Rough figures, taken from calculations and perturbed at random.

Approximate r²SCAN | a lithium–nitrogen defect pair (Li_Zn–N_O) in B4 ZnO | metastable transition level above valence band (+1/0) | about 0.0 eV
Estimated metastable transition level below conduction band (0/-1) for a magnesium–hydrogen defect pair (Mg_Hf–H_i) in HfO2 (Pca21) (approximate HSE): 5.5 eV.
According to approximate r2SCAN with HSE06 band edges, the electron barrier for Ti2In5 on GaN(10-10) (remark: this method failed its lab check) equals about 0.63 eV.
The entry for the Si0.5Ge0.5/Si(001) heterojunction with Mg on an interfacial Ge or Si site (at a coverage of 0.84 × 10¹⁴ atoms cm⁻²) (remark: the alloy is an ordered stand-in) records the approximate r²SCAN segregation energy (from the interior of Si) as -0.51 eV.
Note that the approximate r2SCAN+rVV10 with HSE06 band edges valence offset (film less substrate) for Fm-3m GeTe(100) on P63/mmc CaIn2P2(10-10) is -0.72 eV.
With exchange and correlation described by approximate r²SCAN, the migration barrier (within the (0 0 1) plane) for Ni migration by the vacancy mechanism in Ti (P63/mmc, hcp, on Ti's site, paired with a vacancy of Ti) is about 0.7 eV.
According to approximate r²SCAN, the activation energy of diffusion for vacancy-mediated ruthenium diffusion on the tungsten sublattice in bcc W equals 5.18 eV.
For the solute-vacancy binding energy (positive if they attract) of vacancy-mediated indium diffusion on the nickel sublattice in fcc Ni, approximate r²SCAN yields 0.35 eV.
For the Ta host with Zr solute at T = 700 K, approximate r²SCAN gives the free energy of segregation to grain boundaries as about -0.76 eV.
Note on a sulfur–tantalum defect pair (S_O–Ta_Hf) in baddeleyite-type HfO2 (remark: a level of S_O–Ta_Hf may be missing): binding energy (positive if they attract) (S_O(+2) + Ta_Hf(+1) → S_O–Ta_Hf(+3)) with approximate PBE0 is about -0.47 eV.
